Estimates, from a fitted model

ML-estimated work function [electron volts]:
Tl3BiCl6 | 4.7
PrGa0.4696B5.4004 | 3.1
La3Tm4CoS12 | 4.3
HgSbS3 | 5.3
Ti2SnO6 | 5.6
SiTe1.54Se0.46 (P-3m1, #164) | 4.9
RbAgMo2S5 | 3.7
SrMn0.94Cu0.06Sb2 | 3.7
Tb0.92Ho0.08 | 3.0
Zr3B2 | 3.7
Co0.96Cd0.04Cl2 | 5.1
La0.2Ca0.8B6 | 2.6
RbMo3 | 2.7
Cs6ZnS4 | 2.9